A fitted model's guesses (not first-principles results)

With ML-r²SCAN, we obtain for amorphous Si61Mg19La12Al8 oxide (remark: a learned potential made the glass) an energy of formation per atom of -3.05 eV per atom. With ML-r²SCAN, we obtain for melt-quenched amorphous SiO2-MgO-Al2O3 (44.7 mol% MgO and 6.4 mol% Al2O3, balance SiO2) (remark: a learned potential made the glass) an energy of formation per atom of -2.95 eV per atom. Calculations on melt-quenched amorphous Sc2O3-Al2O3-SiO2 (29.1 mol% SiO2 and 26.5 mol% Al2O3, balance Sc2O3) with ML-r²SCAN (remark: a learned potential made the glass) yield an energy of formation per atom of -3.36 eV per atom. With ML-r²SCAN, we obtain for melt-quenched amorphous Al2O3-doped SiO2 (10.5 mol% Al2O3) (remark: a learned potential made the glass) an energy of formation per atom of -2.93 eV per atom. Calculations on melt-quenched amorphous Se45As28Si18S9 with ML-r2SCAN+D3 (remark: a learned potential made the glass) yield an energy of formation per atom of -0.22 eV per atom. With ML-r2SCAN+D3, we obtain for melt-quenched amorphous Se37S28Sb20Ni15 (remark: a learned potential made the glass) an energy of formation per atom of -0.25 eV per atom. With ML-r2SCAN+D3, we obtain for a-Ga64As29Ge7 (remark: a learned potential made the glass) an energy of formation per atom of -0.39 eV per atom. Calculations on amorphous S63Mg30Al7 oxide with ML-r²SCAN (remark: a learned potential made the glass) yield an energy of formation per atom of -2.43 eV per atom. Calculations on melt-quenched amorphous Si0.53Al0.37Y0.1O0.96N0.54 with ML-r²SCAN (remark: a learned potential made the glass) yield an energy of formation per atom of -2.34 eV per atom. Calculations on melt-quenched amorphous SiO2-Al2O3-SrO (22.8 mol% SrO and 19.8 mol% Al2O3, balance SiO2) with ML-r²SCAN (remark: a learned potential made the glass) yield an energy of formation per atom of -3.10 eV per atom. Calculations on amorphous Ge29Si11Se60 with ML-r2SCAN+D3 (remark: a learned potential made the glass) yield an energy of formation per atom of -0.24 eV per atom. Calculations on melt-quenched amorphous Te72As20Mn8 with ML-r2SCAN+D3 (remark: a learned potential made the glass) yield an energy of formation per atom of 0.04 eV per atom. With ML-r²SCAN, we obtain for melt-quenched amorphous Al2O3-MgO-SiO2 (26.8 mol% MgO and 15.7 mol% SiO2, balance Al2O3) (remark: a learned potential made the glass) an energy of formation per atom of -3.06 eV per atom. Calculations on melt-quenched amorphous SiO2-Sc2O3-TiO2 (19 mol% Sc2O3 and 10.7 mol% TiO2, balance SiO2) with ML-r²SCAN (remark: a learned potential made the glass) yield an energy of formation per atom of -3.15 eV per atom. Calculations on melt-quenched amorphous Se69Si24Te7 with ML-r2SCAN+D3 (remark: a learned potential made the glass) yield an energy of formation per atom of -0.26 eV per atom. Calculations on melt-quenched amorphous Si0.79La0.21O1.4N0.33 with ML-r²SCAN (remark: a learned potential made the glass) yield an energy of formation per atom of -2.68 eV per atom. With ML-r²SCAN, we obtain for amorphous Ta61Si39 oxynitride with 14% N (remark: a learned potential made the glass) an energy of formation per atom of -2.61 eV per atom. With ML-r²SCAN, we obtain for amorphous Si82Mg18 oxynitride with 21% N (remark: a learned potential made the glass) an energy of formation per atom of -2.46 eV per atom. With ML-r²SCAN, we obtain for melt-quenched amorphous TiO2-SiO2-Y2O3 (37.7 mol% SiO2 and 4.7 mol% Y2O3, balance TiO2) (remark: a learned potential made the glass) an energy of formation per atom of -3.01 eV per atom. Calculations on melt-quenched amorphous Te73S24Ga3 with ML-r2SCAN+D3 (remark: a learned potential made the glass) yield an energy of formation per atom of 0.06 eV per atom. With ML-r2SCAN+D3, we obtain for amorphous As53Si11Se36 (remark: a learned potential made the glass) an energy of formation per atom of -0.06 eV per atom. Calculations on melt-quenched amorphous Ti0.43Y0.3Si0.27O1.35N0.34 with ML-r²SCAN (remark: a learned potential made the glass) yield an energy of formation per atom of -2.83 eV per atom. Calculations on melt-quenched amorphous SiO2-Ta2O5-Y2O3 (22.8 mol% Ta2O5 and 11.4 mol% Y2O3, balance SiO2) with ML-r²SCAN (remark: a learned potential made the glass) yield an energy of formation per atom of -3.07 eV per atom. With ML-r²SCAN, we obtain for melt-quenched amorphous Si0.61Ta0.21Y0.18O1.47N0.37 (remark: a learned potential made the glass) an energy of formation per atom of -2.64 eV per atom. With ML-r²SCAN, we obtain for melt-quenched amorphous Si0.67Y0.33O1.18N0.44 (remark: a learned potential made the glass) an energy of formation per atom of -2.65 eV per atom. Calculations on melt-quenched amorphous Si0.55Al0.45O1.29N0.32 with ML-r²SCAN (remark: a learned potential made the glass) yield an energy of formation per atom of -2.56 eV per atom. Calculations on melt-quenched amorphous Te37In29Sb26Si8 with ML-r2SCAN+D3 (remark: a learned potential made the glass) yield an energy of formation per atom of -0.15 eV per atom. Calculations on melt-quenched amorphous Ga2O3-TiO2 (29.1 mol% TiO2, balance Ga2O3) with ML-r²SCAN (remark: a learned potential made the glass) yield an energy of formation per atom of -2.40 eV per atom. With ML-r2SCAN+D3, we obtain for melt-quenched amorphous Te54As22Se15Si9 (remark: a learned potential made the glass) an energy of formation per atom of 0.03 eV per atom. With ML-r2SCAN+D3, we obtain for melt-quenched amorphous Te89Si11 (remark: a learned potential made the glass) an energy of formation per atom of 0.09 eV per atom. With ML-r²SCAN, we obtain for melt-quenched amorphous Al2O3-GeO2 (46.2 mol% GeO2, balance Al2O3) (remark: a learned potential made the glass) an energy of formation per atom of -2.78 eV per atom. Calculations on melt-quenched amorphous Se71As15Te6Ga4Ge4 with ML-r2SCAN+D3 (remark: a learned potential made the glass) yield an energy of formation per atom of -0.04 eV per atom.